Approximate values from a learned model for possibly hypothetical materials:

At the ML-r2SCAN level, monoclinic Rb2Sr2Ti3O9 [Pc] shows a static k value of 33. At the ML-r2SCAN level, cubic Na2Sr2(O2)3 [I213] shows a static k value of 8. According to ML-r2SCAN+U and HSE06, monoclinic Ba2CoCuCr2F14 [C2/c] has a static k value of 8. At the ML-r2SCAN and r2SCAN+rVV10 level, triclinic PbPd2Pa2S6 [P-1] shows a static k value of 27. According to ML-r2SCAN and r2SCAN+rVV10, CsBiCl4 [C2/c] has a static k value of 9. At the ML-r2SCAN and r2SCAN+rVV10 level, triclinic C2H3BaN8O2 [P-1] shows a static k value of 6.0. At the ML-r2SCAN+rVV10 and HSE06 level, triclinic Li2LaAl3Se6 [P-1] shows a static k value of 12. According to ML-r2SCAN, tetragonal Sn2GeO4 [P42/mbc] has a static k value of 17.